Estimated by a model fitted to DFT

{"compound": "Zn (0001) [P63/mmc] deposited on TiGa3 (112) [I4/mmm]", "method": "ML-estimated r²SCAN+rVV10", "work of separation [J/m²]": 1.67}
{"compound": "Lu (10-11) [P63/mmc] deposited on In (001) [I4/mmm]", "method": "ML-estimated r²SCAN+rVV10", "work of separation [J/m²]": 2.45}
{"compound": "Ni3N (10-11) [P6322] deposited on Ca (111) [Fm-3m]", "method": "ML-estimated r²SCAN+rVV10", "work of separation [J/m²]": 2.8}
{"compound": "NbIr3 (100) [Pm-3m] deposited on La (111) [Fm-3m]", "method": "ML-estimated r²SCAN+rVV10", "work of separation [J/m²]": 4.22}
{"compound": "ZrSi2 (001) [Cmcm] deposited on SrIn2P2 (0001) [P63/mmc]", "method": "ML-estimated r²SCAN+rVV10", "remark": "this method failed a lab check: work of separation", "work of separation [J/m²]": 1.61}
{"compound": "YZn (100) [Pm-3m] deposited on NdSe (100) [Fm-3m]", "method": "ML-estimated r²SCAN+rVV10", "work of separation [J/m²]": 1.48}
{"compound": "TmAu (110) [Pm-3m] deposited on Ge2As2Te5 (0001) [P-3m1]", "method": "ML-estimated r²SCAN+rVV10", "remark": "this method failed a lab check: work of separation", "work of separation [J/m²]": 1.64}
{"compound": "TaS2 (0001) [P63/mmc] deposited on As (0001) [R-3m]", "method": "ML-estimated r²SCAN+rVV10", "work of separation [J/m²]": 0.39}
{"compound": "Ba3V2O8 (0001) [R-3m] deposited on Rb2Te (111) [Fm-3m]", "method": "ML-estimated r²SCAN+rVV10", "work of separation [J/m²]": 0.7}
{"compound": "Cu2ZnSiS4 (110) [Pmn21] deposited on AlN (10-10) [P63mc]", "method": "ML-estimated r²SCAN+rVV10", "work of separation [J/m²]": 0.95}
{"compound": "CdTe (110) [F-43m] deposited on TiNiSn (110) [F-43m]", "method": "ML-estimated r²SCAN+rVV10", "work of separation [J/m²]": 1.4}
{"compound": "Sn (110) [I41/amd] deposited on Cs (110) [Im-3m]", "method": "ML-estimated r²SCAN+rVV10", "work of separation [J/m²]": 0.85}
{"compound": "P-3m1 Ce2N2Se(01-11) on Pnma YF3(111)", "method": "ML-estimated r²SCAN+rVV10", "work of separation [J/m²]": 1.19}
{"compound": "I4/mmm TiH2(112) on Fd-3m LaPt2(110)", "method": "ML-estimated r²SCAN+rVV10", "work of separation [J/m²]": 2.4}
{"compound": "Pnma Ir2Si(001) on P-3m1 Co2AlSi2(0001)", "method": "ML-estimated r²SCAN+rVV10", "work of separation [J/m²]": 3.58}
{"compound": "HgF2 (110) [Fm-3m] deposited on NaScO2 (10-14) [R-3m]", "method": "ML-estimated r²SCAN+rVV10", "work of separation [J/m²]": 1.2}
{"compound": "Im-3m Na(110) on Fd-3m Si(100)", "method": "ML-estimated r²SCAN+rVV10", "remark": "this method failed a lab check: work of separation", "work of separation [J/m²]": 1.5}
{"compound": "MoTe2 (001) [P21/m] deposited on LiZn (100) [Fd-3m]", "method": "ML-estimated r²SCAN+rVV10", "work of separation [J/m²]": 0.82}
{"compound": "P63/mcm Ti5Si3(10-10) on P42/nmc ZrO2(001)", "method": "ML-estimated r²SCAN+rVV10", "remark": "this method failed a lab check: work of separation", "work of separation [J/m²]": 2.73}
{"compound": "TiSe (10-10) [P63/mmc] deposited on SrZrN2 (10-14) [R-3m]", "method": "ML-estimated r²SCAN+rVV10", "remark": "this method failed a lab check: work of separation", "work of separation [J/m²]": 1.61}
{"compound": "K (110)/W2C (111)", "method": "ML-estimated r²SCAN+rVV10", "remark": "this method has passed no lab check, and failed one on pairs that react", "work of separation [J/m²]": 1.08}
{"compound": "Pnma ZrGe(001) on Im-3m Ta(110)", "method": "ML-estimated r²SCAN+rVV10", "work of separation [J/m²]": 3.72}
{"compound": "BeO (10-10) [P63mc] deposited on PbF4 (001) [I4/mmm]", "method": "ML-estimated r²SCAN+rVV10", "work of separation [J/m²]": 0.84}
{"compound": "ZrMo2 (110) [Fd-3m] deposited on K2Se3 (100) [Cmc21]", "method": "ML-estimated r²SCAN+rVV10", "remark": "this method failed a lab check: work of separation", "work of separation [J/m²]": 3.34}
{"compound": "P4/mbm V3B2(100) on P63/mmc Pt2B(0001)", "method": "ML-estimated r²SCAN+rVV10", "work of separation [J/m²]": 4.69}
{"compound": "VTc (110) [Pm-3m] deposited on SrMoO4 (001) [I41/a]", "method": "ML-estimated r²SCAN+rVV10", "remark": "this method failed a lab check: work of separation", "work of separation [J/m²]": 1.52}
{"compound": "Pm-3m SrTiO3(110) on Pnnm PtO2(010)", "method": "ML-estimated r²SCAN+rVV10", "work of separation [J/m²]": 2.08}
{"compound": "Cu (100) [Fm-3m] deposited on ZrTe (10-11) [P-6m2]", "method": "ML-estimated r²SCAN+rVV10", "work of separation [J/m²]": 2.48}
{"compound": "CuAl2 (211) [I4/mcm] deposited on AuZn (110) [Pm-3m]", "method": "ML-estimated r²SCAN+rVV10", "work of separation [J/m²]": 2.35}
{"compound": "P-6m2 NbN(10-10) on P-4m2 HgCdTe2(112) [zincblende (110)]", "method": "ML-estimated r²SCAN+rVV10", "remark": "this method failed a lab check: work of separation", "work of separation [J/m²]": 0.31}
{"compound": "CuMnAs (001) [P4/nmm] deposited on Ni2Si (001) [Pnma]", "method": "ML-estimated r²SCAN+rVV10", "work of separation [J/m²]": 3.58}
{"compound": "Ca (111)/Pd2Si (0001)", "method": "ML-estimated r²SCAN+rVV10", "remark": "this method has passed no lab check, and failed one on pairs that react", "work of separation [J/m²]": 2.25}